crystal & symmetry & method & interband part of Im ε(ω) at a photon energy of 1 eV \\
\hline
orthorhombic Sc$_{3}$YTe$_{2}$ & Cmmm, #65 & ML-r2SCAN+rVV10 & 22.5 \\
YCo2SiH & I4mm & ML-DFT (r2SCAN) & 31.8 \\
tetragonal La$_{4}$Ti$_{14}$FeNi$_{3}$ & P4mm, #99 & ML-DFT (r2SCAN) & 46.5 \\
Hf4ZrSiNi2Rh11 & P3m1 & ML-DFT (r2SCAN) & 39.2 \\
La8Sb3AsSe4 & R-3m & ML-r2SCAN+rVV10 & 0.86 \\
tetragonal YPt$_{2}$B$_{2}$C & I4/mmm, #139 & ML-DFT (r2SCAN) & 11.3 \\
tetragonal Ba$_{2}$Sb$_{2}$OSe$_{2}$F$_{2}$ & I4/mmm, #139 & ML-DFT (r2SCAN) & 5.6 \\
orthorhombic WPdIn & Cmcm, #63 & ML-DFT (r2SCAN) & 28.3 \\
orthorhombic Nb$_{8}$Si$_{8}$Ag$_{7}$Pd & Pnma, #62 & ML-DFT (r2SCAN) & 35.1 \\
orthorhombic La$_{2}$Mg$_{4}$NiRu & Amm2, #38 & ML-DFT (r2SCAN) & 30.0 \\
orthorhombic CaAl$_{3}$Cd$_{2}$SiGe & I2$_{1}$2$_{1}$2$_{1}$, #24 & ML-DFT (r2SCAN) & 22.9 \\
orthorhombic Sc$_{2}$Ni$_{2}$Hg & Cmmm, #65 & ML-DFT (r2SCAN) & 27.1 \\
Rh2Pt & Pnma & ML-DFT (r2SCAN) & 61 \\
VB & Cmcm & ML-DFT (r2SCAN) & 39.8 \\
tetragonal Y$_{3}$Co$_{2}$Cu & P4/mmm, #123 & ML-DFT (r2SCAN) & 20.3 \\
Mo3InTe & Pmc21 & ML-DFT (r2SCAN) & 25.1 \\
orthorhombic ScAg$_{4}$P$_{2}$ & Cmmm, #65 & ML-DFT (r2SCAN) & 20.5 \\
trigonal MgAg$_{2}$ZnGa & P3m1, #156 & ML-DFT (r2SCAN) & 12.5 \\
orthorhombic V$_{2}$RhIr$_{5}$ & Amm2, #38 & ML-DFT (r2SCAN) & 41.2 \\
tetragonal SrNiIrAl$_{2}$ & I-4m2, #119 & ML-DFT (r2SCAN) & 30.8 \\
Hf5Ru4Cu & P4/mmm & ML-DFT (r2SCAN) & 27.3 \\
rhombohedral Ta$_{6}$Ti$_{2}$PtRh$_{3}$ & R3, #146 & ML-DFT (r2SCAN) & 54.7 \\
orthorhombic Ca$_{6}$AgPd$_{5}$ & Cmmm, #65 & ML-DFT (r2SCAN) & 47.6 \\
Ho12In2AgBi2Au & P-6m2 & ML-DFT (r2SCAN) & 29.9 \\